Learned estimates of DFT results for materials that may not exist (not calculations):

When the KNbxSb1−xO3 (x = 0.25)–BaTixGe1−xO3 (x = 0.75) heterointerface on a (001) LaScO3 substrate is calculated with an ML model of a dielectric-dependent hybrid + SOC (remark: this method failed a lab check), the hole barrier from the first layer into the second is -0.44 eV.